# Approximate values from a learned model for real and hypothetical materials (not first-principles results)

K₃PdIn₃O₈ (R-3m) was studied in ML-HSE06 hybrid DFT, where its predicted band gap equals 3.2 eV.
Within ML-HSE06 hybrid DFT, Li₂Ga₃CuAs₂Se₃ (P-4m2) is found to have a predicted band gap of 1.2 eV.
Within ML-HSE06 hybrid DFT, Al₈N₇As (F-43m) is found to have a predicted band gap of 2.3 eV.
Fr4TlSbBr12 (I41/amd) was studied in ML-HSE06 hybrid DFT, where its predicted band gap equals 1.1 eV.
Within ML-HSE06 hybrid DFT, ScHf₄N₅ (I4/m) is found to have a predicted band gap of 0.0 eV.
Within ML-HSE06 hybrid DFT, CaCuZn30O32 (P4/mmm) is found to have a predicted band gap of 2.6 eV.
K9Na6Sb5O20 (Ccc2) was studied in ML-DD-r2SCANH with spin-orbit coupling, where its predicted band gap equals 5.8 eV.
Ca₂TlIn (Fm-3m) was studied in ML-HSE06 hybrid DFT, where its predicted band gap equals 0.0 eV.
Within ML-HSE06 hybrid DFT, Pr₉Lu₂ScN₁₂ (P6₃/mmc) (remark: 4f levels left out) is found to have a predicted band gap of 0.9 eV.
CsKNa₂Se₂ (P4mm) was studied in ML-HSE06 hybrid DFT, where its predicted band gap equals 3.0 eV.
Within an ML model of an optimally tuned hybrid with spin-orbit coupling, AcZn2PN4 (I-42m) is found to have a predicted band gap of 3.1 eV.
C₆H₆N₂OS₂ (P2₁) was studied in ML-HSE06 hybrid DFT, where its predicted band gap equals 3.3 eV.
Ga₄Au₂O₉ (P-3c1) was studied in ML-HSE06 hybrid DFT, where its predicted band gap equals 2.8 eV.
Within ML-HSE06 hybrid DFT, Fr2KYbI6 (Fm-3m) is found to have a predicted band gap of 1.7 eV.
Within ML-HSE06 hybrid DFT, NaErTi2O6 (Pmc21) (remark: 4f levels left out) is found to have a predicted band gap of 4.5 eV.
LiZrCu₄ (P2₁/m) was studied in ML-HSE06 hybrid DFT, where its predicted band gap equals 0.0 eV.
GaCr₅Se₈ (C2/m) was studied in ML-DD-RSH-CAM with spin-orbit coupling, where its predicted band gap equals 0.9 eV.
Within ML-HSE06 hybrid DFT, Cs₂MgTe₂ (Cmc2₁) is found to have a predicted band gap of 2.6 eV.
CuTiSe2 (R-3m) was studied in ML-HSE06 hybrid DFT, where its predicted band gap equals 0.2 eV.
SiU₂O₈ (C2/m) was studied in ML-HSE06 hybrid DFT, where its predicted band gap equals 3.5 eV.
Within ML-HSE06 hybrid DFT, Sr₂Ac₃NpN₆ (C2/m) is found to have a predicted band gap of 1.2 eV.
Sr₂NiO₄ (I4/mmm) was studied in ML-HSE06 hybrid DFT, where its predicted band gap equals 0.0 eV.
Within ML-HSE06 hybrid DFT, C3H7MnNO6 (Pna21) is found to have a predicted band gap of 5.0 eV.
Within ML-HSE06 hybrid DFT, MnAgHgGe (F-43m) is found to have a predicted band gap of 0.0 eV.
MgEuSe2 (Pmm2) was studied in ML-HSE06 hybrid DFT, where its predicted band gap equals 1.3 eV.
YAg₃Cl₆ (R-3) was studied in ML-HSE06 hybrid DFT, where its predicted band gap equals 4.3 eV.
Within ML-HSE06 hybrid DFT, CaInSiN₃ (P-4m2) is found to have a predicted band gap of 2.5 eV.
Within ML-DD-r2SCANH with spin-orbit coupling, NaBeP (P-6m2) is found to have a predicted band gap of 2.0 eV.
Within ML-HSE06 hybrid DFT, LaGdZn₂O₄ (P1) is found to have a predicted band gap of 1.0 eV.
Within ML-HSE06 hybrid DFT, GdHg18Fe9Ga8O36 (P-3m1) is found to have a predicted band gap of 0.0 eV.
Tl₂HgS₂ (I4/mmm) was studied in ML-HSE06 hybrid DFT, where its predicted band gap equals 0.8 eV.
Mg₄Rh₂SnGe (P-6m2) was studied in ML-HSE06 hybrid DFT, where its predicted band gap equals 0.0 eV.